According to ML-HSE06, antisite Se on the Mg sublattice in Mg3SeO2 [Cc] (remark: further charges may be stable) has a transition level ε(0/-1) measured from the VBM of 2.54 eV.